tetragonal Sc13Au3Se2SN4 in I4/mmm was studied in ML-r2SCAN, where its absorption of a small sphere in water (700 to 1350 nm) equals 8.35 μm²/μm³.
Within ML-r²SCAN+rVV10, P63mc InN(11-20) on F-43m InAs(110) is found to have a shortest distance across of 2.08 Å.
CuPtZn2 in P4/mmm was studied in ML-r2SCAN, where its elastic constant (C44) equals 80.3 GPa.
tetragonal CuZn2GaSe4 in I-42m was studied in ML-HSEsol, where its density equals 5.46 g/cm³.
rhombohedral K3La3Se2S4 in R3c was studied in ML-r²SCAN shifted to the HSE06 gap with spin–orbit coupling, where its refractive index at 589 nm (along c) equals 2.29.
hexagonal Hf3Ti4Ge2 in P-62m was studied in ML-r2SCAN, where its rms Fermi velocity equals 2.23 ×10⁵ m/s.
monoclinic BaRhF5 in C2/c was studied in ML-r²SCAN shifted to the HSE06 gap, where its direct absorption at 589 nm equals 0.0 per μm.
Within ML-r²SCAN+U, monoclinic V2Sn3Sb4O21 in C2 (at 300 K) is found to have an isochoric heat capacity of 2.38 MJ/(m³ K).
monoclinic SrNbTeO6 in Pm was studied in ML-r2SCAN, where its Young's modulus equals 122 GPa.
Within ML-r²SCAN shifted to the HSE06 gap, triclinic BiGa3S6 in P1 is found to have a birefringence at long wavelengths of 0.114.
Within ML-r2SCAN, triclinic BaNa2SiSeS3 in P1 is found to have a largest shear thickness coupling k2 of 6.1 %.
Within ML-r2SCAN, triclinic RuSi4P4 in P1 (at 300 K) is found to have a frequency below which heat is carried (90%) of 177 cm-1.
rhombohedral MgZnSe2 in R3m was studied in ML-HSE06, where its electronic polarisability equals 13.6 Å³ per formula unit.
orthorhombic YAgAl2 in Cmcm was studied in ML-r²SCAN+rVV10, where its net magnetic moment equals 0.000 μB/atom.
monoclinic BaAl2F8 in C2 was studied in ML-r2SCAN, where its strongest infrared line equals 598 cm-1.
melt-quenched amorphous 92.5SiO2·3.8P2O5·3.8Al2O3 was studied in ML-r²SCAN with HSE06's shift (remark: a learned potential made the glass; this method failed a lab check), where its refractive index at 633 nm equals 1.470.
monoclinic PdH2S4O14 in P2_1/c was studied in ML-r²SCAN shifted to the HSE06 gap, where its refractive index at 589 nm (along c) equals 1.65.
Within ML-r2SCAN, tetragonal CrPt9Ga2 in P4/mmm is found to have a colour CIELAB (L*) of 82.7.
Within ML-r2SCAN, AlTl2CuSe2S3 in P-1 is found to have a net magnetic moment of 0.000 μB/atom.
tetragonal Sr2ScO3I in P4/nmm was studied in ML-r²SCAN+rVV10, where its predicted least direct gap with spin-orbit coupling equals 4.22 eV.
Within ML-r²SCAN+rVV10, monoclinic ZnIn2Te2Se2 in C2 is found to have a vibrational free energy (100 K) of 15.1 meV/atom.
Within ML-r²SCAN+rVV10 shifted to the HSE06 gap, tetragonal CsNaTe in P4/nmm is found to have a refractive index at 589 nm (along c) of 2.19.
Rb3In2Bi3 in Cmcm was studied in ML-r²SCAN+rVV10, where its states at Fermi level with spin-orbit coupling equals 0.0368 per eV per atom.
C10H16CdTa6NiO2 in C2/c was studied in ML-r²SCAN+rVV10 shifted to the HSE06 gap, where its Abbe number equals 9.1.
Within ML-r2SCAN, tetragonal Mn3V5CrSbRu4 in I4/mmm is found to have a spin polarisation of current of 10 %.
Within ML-r2SCAN, triclinic C9H14N2O2 in P-1 is found to have a hole mass (along c) of 5.7 m_e.
Within ML-r²SCAN+rVV10, rhombohedral Cs15K18AlB3Sb12As3 in R3m is found to have a hole mass (along c) of 4.7 m_e.
Within ML-r2SCAN, monoclinic Ca2P2O6 in P2_1/c is found to have a mean longitudinal polar phonon of 57.6 meV.
Within ML-r2SCAN, orthorhombic YCo2CP in Cmcm is found to have a universal anisotropy index of 0.184.
rhombohedral Ti3SrPd8 in R3m was studied in ML-r2SCAN, where its lowest plasmon equals 8.6 eV.
A Ga interstitial in tetragonal CuGaS2 in I-42d (in the growth that favours it most) was studied in ML-r²SCAN with HSE06 band edges (remark: further charges may be stable), where its formation energy with Fermi level at valence band top (charge -1) equals 5.74 eV.
Within ML-r²SCAN+rVV10, the Co(0001)–rock salt-structured KBr(110) interface (remark: this method failed a lab check) is found to have a contact angle of 143 degrees.